These notes report only estimates from a machine-learned model of what the named methods would give, not calculations or measurements. Some random noise has been added.

Entry for the In(101)/CoSi2(110) interface with an amount of C equivalent to 1.40 ML (remark: not checked against measurements): ML-r2SCAN meta-GGA relaxed work of separation (cost per unit area of detaching the film, with the impurity on the more favourable face) = about 1.1 J/m^2.
ML-HSE06 hybrid DFT predicts the binding energy (positive if they attract) (between neutral defects) for the S-N pair (S_O–N_i) in cuprite (cuprous oxide) to be 0.1 eV.
Result for Sn(100) on W-terminated WC(0001) with C impurities at 1.1e15 cm⁻² between them (remark: not checked against measurements), ML-r2SCAN meta-GGA level, work of separation (relaxed, with the impurity staying on whichever surface gives the lower energy): 1.62 J/m^2.
Modelling a vacancy of Si next to Cd on Ge's site in zinc-blende SiGe (F-43m, an ordered alloy) with ML-HSE06 hybrid DFT, one finds that the binding energy (positive if they attract) (between neutral defects) is about 2.2 eV.
Turning to a zinc–zirconium defect pair (Zn_Ti–Zr_Sr) in antiferrodistortive TiSrO₃, the ML-HSE06 hybrid DFT pair binding energy for neutral defects (positive if bound) amounts to 4.1 eV.
If ML-r²SCAN+rVV10 is used for Ag(001) in contact with baddeleyite-type ZrO2(-111) across an interface containing an amount of B equivalent to 1.00 ML (remark: this method failed a lab check: a work of adhesion's change between two substrates), the resulting relaxed adhesion energy (work per area to split the interface, minimized over which surface keeps the impurity) is 1.3 J/m^2.
The value we adopt for the ML-HSE06 hybrid DFT binding energy (positive if they attract) (between neutral defects) of the complex formed by Hf at the Si position and an interstitial Au atom in zinc-blende SiGe (F-43m, modeled as an ordered alloy) is 2.1 eV.
Next is S at an interstitial site trapped by a monovacancy with four Ga substituted in its first shell in α-germanium (remark: all defects neutral), where ML-HSE06 hybrid DFT puts the binding energy of the added interstitial at about 5.7 eV.
With exchange and correlation described by ML-HSE06 hybrid DFT, the neutral binding energy (referenced to the two isolated neutral defects, positive if pairing is favoured) for an added Cr atom on top of the layer immediately neighbouring a vacancy left by a missing S atom in 1L MoS2 is 2.2 eV.
As for a complex of Mo at an interstitial site and a substitutional Zr dopant in diamond cubic silicon (Fd-3m, No. 227), the binding energy of the complex (positive means attraction) for neutral defects with ML-HSE06 hybrid DFT comes out at 1.7 eV.
Result for the Tl/Ge(001) interface with a single Au interstitial (remark: an idealized interface), ML-r2SCAN meta-GGA level, interfacial segregation energy: -2.3 eV.
Modelling a defect pair of a substitutional Cd dopant and Co in an interstitial position in diamond cubic Si with ML-HSE06 hybrid DFT, one finds that the E_bind (neutral defects, isolated defects minus complex) is 1.6 eV.
For the segregation energy (minimum dopant energy over interface sites minus its energy within the semiconductor) of Sn on a host lattice site at the interface of Si(001) with an overlayer of Zn0.7Zr0.3O1.3 (remark: an idealized interface; a learned potential made the glass), ML-r2SCAN meta-GGA yields -0.1 eV.
